Surrogate-model predictions

When the orthorhombic BaAg₂(011)/hexagonal gallium nitride (101̄0) interface is calculated with ML-predicted r²SCAN+rVV10 (remark: this method failed a lab check: work of separation), the separation work is 1.28 J/m².
We ran ML-predicted r²SCAN+rVV10 on the tetragonal BaZrN₂(001)/tetragonal germanium dioxide (100) interface and found that its separation work is 0.91 J/m².
When the trigonal nickel ditelluride (0001)/tetragonal VNi₃(001) interface is calculated with ML-predicted r²SCAN+rVV10, the separation work is 2.55 J/m².
When Fm-3m BaO(100) on Pa-3 PtP2(100) is calculated with ML-predicted r²SCAN+rVV10, the separation work is 1.28 J/m².
When Pm-3m SrTl(100) on Im-3m W(100) is calculated with ML-predicted r²SCAN+rVV10, the separation work is 2.72 J/m².
We ran ML-predicted r²SCAN+rVV10 on the rhombohedral Pt₃Te₄(0001)/tetragonal Y₂BiO₂(101) interface and found that its separation work is 0.83 J/m².
When C2/c Pd5B2(100) on R-3 La4Ti3O12(0001) is calculated with ML-predicted r²SCAN+rVV10 (remark: this method failed a lab check: work of separation), the separation work is 1.53 J/m².
When the cubic scandium monoselenide (100)/hexagonal silicon nitride (101̄0) interface is calculated with ML-predicted r²SCAN+rVV10 (remark: this method failed a lab check: work of separation), the separation work is 2.46 J/m².
We ran ML-predicted r²SCAN+rVV10 on the hexagonal yttrium disilicide (101̄1)/body-centered cubic molybdenum(110) interface and found that its separation work is 3.7 J/m².
When R-3m YOF(0001) on P-3m1 CaMg2As2(0001) is calculated with ML-predicted r²SCAN+rVV10, the separation work is 0.45 J/m².
We ran ML-predicted r²SCAN+rVV10 on the body-centered cubic niobium(110)/orthorhombic Ag₃Sn(001) interface and found that its separation work is 2.89 J/m².
When lanthanum indate (001) (orthorhombic perovskite structure) with a zirconium(0001) overlayer is calculated with ML-predicted r²SCAN+rVV10 (remark: this method failed a lab check: a work of adhesion's change between two substrates), the ideal work of separation (W_sep) is 3.93 J/m².
When P21/c MoO2(10-1) on Pnma Co2Si(001) is calculated with ML-predicted r²SCAN+rVV10, the separation work is 1.88 J/m².
We ran ML-predicted r²SCAN+rVV10 on the cubic lead selenide (110)/orthorhombic barium zinc oxysulfide (110) interface and found that its separation work is 0.92 J/m².
We ran ML-predicted r²SCAN+rVV10 on the orthorhombic Zr₃AlN(010)/tetragonal iron palladium (101) interface and found that its separation work is 4.11 J/m².
When the hexagonal BaAgP(101̄0)/silicon carbide (100) (F4̄3m) interface is calculated with ML-predicted r²SCAN+rVV10, the separation work is 2.85 J/m².